# Approximate values from a learned model for known or invented materials

With ML-r2SCAN with HSE06 band edges, we obtain for an erbium-on-platinum substitution (Er_Pt) in Mg2Pt3O8 [P6_3mc] (remark: further charges may be stable; 4f levels left out) a (0/+1) level relative to the valence band maximum of 0.37 eV. With ML-r²SCAN, we obtain for Gd on Ge's site in Ge [Fd-3m] (remark: further charges may be stable; 4f levels left out) a (0/+1) level relative to the valence band maximum of 0.18 eV. Calculations on F vacancy in BaZn2CuPbF12 [P21/c] with ML-HSE06 (remark: further charges may be stable) yield a (0/+1) level relative to the valence band maximum of 2.83 eV. Calculations on interstitial Cu in NaCuO [I4/mmm] with ML-HSE06 (remark: further charges may be stable) yield a (0/+1) level relative to the valence band maximum of 0.96 eV. With ML-DD-RSH-CAM, we obtain for an indium-on-zinc substitution (In_Zn) in ordered Ba1.5Sr0.5ZnWO6 [R3m] (remark: further charges may be stable) a (0/+1) level relative to the valence band maximum of 4.83 eV. With ML-HSE06, we obtain for a silver-on-zinc substitution (Ag_Zn) in ZnSnO3 [R3c] (remark: further charges may be stable) a (0/+1) level relative to the valence band maximum of 0.75 eV. With ML-HSE06, we obtain for a phosphorus-on-nitrogen substitution (P_N) in Ga2AlN3 [Imm2] (remark: further charges may be stable) a (0/+1) level relative to the valence band maximum of 0.63 eV. With ML-r2SCAN with HSE06 band edges, we obtain for interstitial barium (Ba_i) in Ba4Hf4MgTa2O18 [P-3m1] (remark: further charges may be stable) a (0/+1) level relative to the valence band maximum of 4.57 eV. Calculations on a vanadium-on-aluminum substitution in ordered CuAlTe0.5Se1.5 [C2] with ML-DD-RSH-CAM (remark: further charges may be stable) yield a (0/+1) level relative to the valence band maximum of 0.01 eV. With ML-r2SCAN with HSE06 band edges, we obtain for interstitial sulfur (S_i) in BaWS4 [I4_1/a] (remark: further charges may be stable) a (0/+1) level relative to the valence band maximum of 0.47 eV. With ML-r2SCAN with HSE06 band edges, we obtain for a nickel-on-scandium substitution (Ni_Sc) in BiSc(BO3)2 [R-3] (remark: further charges may be stable) a (0/+1) level relative to the valence band maximum of 0.88 eV. Calculations on a barium-on-rubidium substitution (Ba_Rb) in Rb2Pd3Se4 [Fddd] with ML-HSE06 (remark: further charges may be stable) yield a (0/+1) level relative to the valence band maximum of 1.51 eV.